# Machine-learning estimates

* Ra3GeS5 (P4/ncc), (001) facet, from the bulk band edges: ML-r2SCAN ionization potential 4.01 eV
* CuHfO3 (R-3), (02-21) surface, from the bulk band edges: ML-HSE06 ionization potential 7.31 eV
* K4OsY3 (P2/c): ML-r2SCAN+rVV10 estimated band gap 0.00 eV
* Pb3Ta/a-HfO2 gate stack, with 4.5 O/nm² at the interface: ML-r2SCAN (remark: a learned potential made the glass; this method failed a lab check) EWF 4.44 eV
* Zr3Pb on amorphous ZrO2: ML-r2SCAN (remark: a learned potential made the glass; this method failed a lab check) EWF 3.70 eV
* largely disordered HfNi/a-Al2O3 gate stack: ML-r2SCAN (remark: a learned potential made the glass; this method failed a lab check) EWF 3.65 eV
* C (P63/mmc), dilute Ru solute: ML-r2SCAN+rVV10 heat of solution ΔH_sol from the pure element 5.32 eV
* Au (Fm-3m), dilute Co impurity: ML-r2SCAN heat of solution ΔH_sol from the pure element 0.64 eV
* orthorhombic Bi2S3 (100)/B3 AlSb (110) junction: ML-r2SCAN+rVV10 with HSE06 band edges E_v(Bi2S3) - E_v(AlSb) -1.51 eV
* rhombohedral Ga7Te10 (01-12)/monoclinic Y2SiO5 (10-1) junction: ML-r2SCAN+rVV10 with HSE06 band edges E_v(Ga7Te10) - E_v(Y2SiO5) 3.28 eV
* Ge (111)/NbSn2 interface: ML-r2SCAN with HSE06 band edges (remark: this method failed a lab check) n-type barrier height 0.64 eV
* LaSc2O2F5 (F-43m): ML-r2SCAN shear modulus 52 GPa
* triclinic Chevrel phase EuMo6S8: ML-r2SCAN shear modulus 32.4 GPa
* Cr (I-43m), dilute Ag impurity: ML-r2SCAN heat of solution ΔH_sol from the pure element 1.74 eV
* ZnCd4Te5 (R3m), (11-20) surface, from the bulk band edges: ML-HSE06 ionization potential 5.67 eV
* InBr3 (R-3): ML-r2SCAN+U+rVV10 (remark: without LO-TO splitting) highest Γ-point phonon frequency 207 cm^-1
* Si (001)/YAu interface, with segregated As: ML-r2SCAN with HSE06 band edges (remark: this method failed a lab check) n-type barrier height 0.12 eV
* face-centered cubic Mg, dilute Si impurity: ML-r2SCAN heat of solution ΔH_sol from the pure element 0.09 eV
* Ga2Te3 (Cc): ML-r2SCAN+rVV10 hole eff. mass 0.52 m_e
* MgSi (Pnma), (112) facet: ML-RPBE RPBE-calculated hydrogen adsorption energy ΔE_H* -0.22 eV
* BaZnTeF (P4/nmm), zinc vacancy (V_Zn): ML-r2SCAN with HSE06 band edges (remark: further charges may be stable) acceptor level (0/-) above E_v 0.23 eV
* Fr2NaLuI6 (Fm-3m): ML-r2SCAN+rVV10 hole eff. mass 1.24 m_e
* amorphous Co77Ir11P12 (at.%): ML-r2SCAN (remark: a learned potential made the glass) formation energy per atom -0.01 eV atom⁻¹
* amorphous B2O3–TiO2–Al2O3 (38.5 mol% B2O3, 51.9 mol% TiO2, 9.6 mol% Al2O3): ML-r2SCAN with HSE06's shift (remark: a learned potential made the glass; this method failed a lab check) estimated optical band gap (Tauc) 4.34 eV